At the ML-r²SCAN+rVV10 level, YCu₂In₂ in P3̄m1 shows a shear modulus G of 41.8 GPa.